ML estimates for real and hypothetical materials.

ML-r2SCAN with HSE06 band edges run on Ga₂AsP(001)–Ni₅Ga₃ interface (remark: this method failed a lab check) finished: n-SBH = 1.11 eV
ML-r2SCAN+rVV10 with HSE06 band edges run on Au(110)–1L-PdSe₂ interface (remark: this method failed a lab check) finished: n-SBH = 0.80 eV
ML-r²SCAN run on V2CoIrSi2 (Pm) finished: r2SCAN-calculated ε_inf = 24.0
ML-r2SCAN+rVV10 run on melt-quenched amorphous Hf₀.₄₄Mg₀.₃Sc₀.₂₆O₁.₅₇ (remark: a learned potential made the glass) finished: mass per unit volume = 6.61 g/cm3